| Crystal | Symmetry | Functional | ΔHf [eV/atom] |
|---|---|---|---|
| PdSc3Se4 | Pmm2 | ML-r2SCAN+rVV10 | -1.66 |
| Ba4MgGa3 | Pmm2 | ML-r2SCAN meta-GGA | -0.34 |